A fitted model's guesses for known or invented materials.

Formula & Space group & Functional & Result \\
\hline
S$_7$Tb$_2$Ti$_2$ & Fd$\bar{3}$m & ML-hybrid DFT (HSE06) & high-frequency dielectric constant 10.4 \\
Cs$_2$F$_6$Zr & P$\bar{3}$m1 & ML-hybrid DFT (HSE06) & high-frequency dielectric constant 2.19 \\
KNpVO6 & C2 & ML-DFT (r2SCAN) & high-frequency dielectric constant ε$_∞$ (r2SCAN) 3.73 \\
Al$_5$LiN$_4$O$_2$ & P2/m & ML-hybrid DFT (HSE06) & high-frequency dielectric constant 3.55 \\
Ga$_{14}$InO$_{24}$Sb & P1 & ML-DFT (r2SCAN) & high-frequency dielectric constant ε$_∞$ (r2SCAN) 3.97 \\
BeF$_4$KLi & P6$_3$ & ML-DFT (r2SCAN) & high-frequency dielectric constant 1.86 \\
LiCu3TiS4 & P-6c2 & ML-DFT (r2SCAN) & high-frequency dielectric constant ε$_∞$ (r2SCAN) 7.68 \\
CsNdO$_{12}$Sb$_4$ & P$\bar{3}$1m & ML-hybrid DFT (HSE06) & high-frequency dielectric constant 3.10 \\
CuF$_{12}$Os$_2$ & P$\bar{1}$ & ML-r2SCAN+U and HSE06 & high-frequency dielectric constant 2.68 \\
FeKNO$_4$ & Pna2$_1$ & ML-HSE06, on the structure from r2SCAN+U & high-frequency dielectric constant 2.53 \\
KYV2O7 & P-1 & ML-DFT (r2SCAN) & high-frequency dielectric constant ε$_∞$ (r2SCAN) 3.37 \\
C$_5$H$_{12}$BaCl$_2$O$_{11}$P$_2$ & C2/m & ML-hybrid DFT (HSE06) & high-frequency dielectric constant 2.46 \\
Ra2AsSbO6 & I4/m & ML-hybrid DFT (HSE06) & high-frequency dielectric constant 5.21 \\
Ba$_4$S$_9$Si$_2$SnTe$_7$ & C2/m & ML-r2SCAN and r2SCAN+rVV10 & high-frequency dielectric constant 6.90 \\
InN$_2$O$_8$Ta & P$\bar{1}$ & ML-hybrid DFT (HSE06) & high-frequency dielectric constant 3.20 \\
LuSe$_2$Tl & R$\bar{3}$m & ML-r2SCAN and r2SCAN+rVV10 & high-frequency dielectric constant 7.64 \\
Ag$_3$F$_6$Tl & P2$_1$/c & ML-hybrid DFT (HSE06) & high-frequency dielectric constant 3.04 \\
MnO$_6$Sb$_2$Tb & P1 & ML-r2SCAN+U and HSE06 & high-frequency dielectric constant 4.52 \\
BaF$_4$Mg & C2/c & ML-DFT (r2SCAN) & high-frequency dielectric constant 2.20 \\
SrLu4Al6O16 & Pm & ML-DFT (r2SCAN) & high-frequency dielectric constant ε$_∞$ (r2SCAN) 3.71 \\
ScBeCCl & P63mc & ML-DFT (r2SCAN) & high-frequency dielectric constant ε$_∞$ (r2SCAN) 6.85 \\
CaLi$_2$O$_7$TeV & P2$_1$ & ML-DFT (r2SCAN) & high-frequency dielectric constant ε$_∞$ (r2SCAN) 3.97 \\
double perovskite La$_2$NiO$_6$Ti & - & ML-r2SCAN+U and HSE06 & high-frequency dielectric constant 4.89 \\
BPSi$_2$ & I$\bar{4}$2d & ML-hybrid DFT (HSE06) & high-frequency dielectric constant 9.8 \\
Nb$_7$O$_{19}$Sm & P321 & ML-hybrid DFT (HSE06) & high-frequency dielectric constant 5.28 \\
LiScZrS4 & Imma & ML-r2SCAN and r2SCAN+rVV10 & high-frequency dielectric constant 6.36 \\
Cu$_3$O$_6$Sm & C2/c & ML-HSE06, on the structure from r2SCAN & ion-clamped dielectric constant from the HSE06 hybrid functional 6.97 \\
AcAgS$_2$SeSr & Cmcm & ML-hybrid DFT (HSE06) & high-frequency dielectric constant 5.41 \\
Zr3O3N2 & Cmcm & ML-DFT (r2SCAN) & high-frequency dielectric constant 5.42 \\
S$_2$Te & C2 & ML-r2SCAN and r2SCAN+rVV10 & high-frequency dielectric constant 8.9 \\
Y3BeCrS7 & C2/m & ML-DFT (r2SCAN) & high-frequency dielectric constant ε$_∞$ (r2SCAN) 7.18 \\
Ag$_2$Cs$_2$GeS$_4$ & P2/c & ML-hybrid DFT (HSE06) & high-frequency dielectric constant 4.31 \\